Machine-learning estimates, not calculations

La₂TiO₅(001) covered by MnAs(101̄0) was studied in estimated r2SCAN+rVV10 (remark: this method failed a lab check: work of separation), where its work per unit area to separate the interface into two free surfaces equals 1.3 J m⁻². Cu₃Au(100) covered by Ta₂C(0001) was studied in estimated r2SCAN+rVV10, where its work per unit area to separate the interface into two free surfaces equals 4.7 J m⁻².